| Crystal | Symmetry | Case | Theory | Remark | Result |
|---|---|---|---|---|---|
| non-crystalline zirconium silicon gallium lanthanum oxide (Zr0.6Si0.17Ga0.16La0.07O1.885) | - | - | ML-r2SCAN+rVV10 | a learned potential made the glass | density 4.98 g/cm³ |
| tetragonal CuAl2AsTe2 | I-4m2, tetragonal | - | ML-r²SCAN | - | static dielectric constant 10.2 |
| triclinic PbBi6O12 | P1, triclinic | - | ML-r²SCAN | without LO-TO splitting | highest zone-center phonon 624 cm⁻¹ |
| hexagonal RhSb(20-21) surface | P6_3/mmc, hexagonal | - | ML-r2SCAN+rVV10 | - | work function 4.80 eV |
| monoclinic Gd4Ti3O12(010) surface | P2_1/c, monoclinic | from the bulk band edges | ML-r²SCAN | - | ionization energy 6.06 eV |
| Au(001) on SnO(001) (litharge structure) | - | - | ML-r2SCAN+rVV10 | this method failed a lab check | work of separation 1.24 J/m² |
| YH2 on GaN(000-1) | - | - | ML-r2SCAN with HSE06 band edges | this method failed a lab check | electron barrier 0.60 eV |
| rhombohedral Mg3Ti2 | R-3m, rhombohedral | - | ML-r²SCAN | - | estimated band gap 0.00 eV |